To the reader: each result here is what a machine-learned model estimates the named functional would give, not a calculation or measurement. Some random noise has been added.

As for Ru_Zr–Ti_i in monoclinic ZrO2 (P2_1/c), the pairing energy for neutral defects (isolated defects minus complex) with ML-HSE comes out at about 6.1 eV.
Property: E_b (positive means attraction) for neutral pair from neutral constituents; system: the Se_O-Fe_i associate in wurtzite BeO (P6_3mc, No. 186); ML-HSE value: 0.5 eV.
With exchange and correlation described by ML-HSE, the binding energy (positive if they attract) (between neutral defects) for Bi on O's site next to Cl on O's site in Si2N2O (Cmc21) is about 2.77 eV.
Turning to a nearest-neighbor Au_Sn–W_i pair in rutile tin dioxide, the ML-HSE complex binding energy (energy cost of separating the pair) for neutral defects amounts to about 4.4 eV.
Method: ML-HSE; property: binding energy (positive if they attract) (between neutral defects); structure: the vacancy-Sc pair (v_Ga–Sc_Ga) in zinc-blende gallium(III) arsenide; value: 0.3 eV.
For reference, the ML-HSE binding energy (isolated defects minus complex) for neutral pair from neutral constituents for the Pt_i-V_Cu complex in cuprite Cu2O is about 3.56 eV.
Applied to the cadmium-tungsten pair (CdAl–WAl) in wurtzite aluminium nitride, ML-HSE gives the pairing energy (energy cost of separating the pair) for neutral pair from neutral constituents as 1.38 eV.
ML-HSE predicts the binding energy Eb (energy cost of separating the pair) for neutral pair from neutral constituents for a Zn–vacancy defect pair (Zn_i–v_Si) in hafnon (HfSiO4) to be 9.4 eV.
Entry for the V(Te)–Si(Zn) center in ZnTe: ML-HSE binding energy (positive if they attract) (between neutral defects) = 1.6 eV.
The ML-HSE functional places the binding energy (neutral pair from neutral constituents, positive means attraction) for the vacancy-Au pair (Va_{N}–Au_{i}) in h-BN (P63/mmc) at 5.2 eV.
The ML-HSE prediction for the Eb (neutral pair from neutral constituents, positive if bound) of substitutional P on the Al site neighboring substitutional vanadium on the Al site in rhombohedral LaAlO₃ is 0.8 eV.
ML-HSE binding energy E$_{b}$ (neutral defects, > 0 is attractive) for the Cu–In complex (Cu$_{La}$–In$_{La}$) in rhombohedral LaAlO$_{3}$: 0.65 eV.
ML-HSE predicts the binding energy (positive if they attract) (between neutral defects) for a palladium–titanium defect pair (Pd_Ga–Tiᵢ) in monoclinic Ga₂O₃ to be 3.2 eV.
